# A fitted model's guesses for real and hypothetical materials

[ML-r²SCAN+rVV10 and r²SCAN] Bi₁₆Te₉Se₃S₁₂ [R3m]: largest squared thickness coupling factor = 0.87 %
[ML-r²SCAN] Sr₂Y₃Si₂O₈F₅ [Pba2]: largest squared thickness coupling factor = 2.54 %
[ML-r²SCAN+rVV10 and r²SCAN] Zn₄Te₂SeS [I4̄2m]: largest squared thickness coupling factor = 0.00 %
[ML-r²SCAN] RbSiIO₆ [P312]: largest squared thickness coupling factor = 0.00 %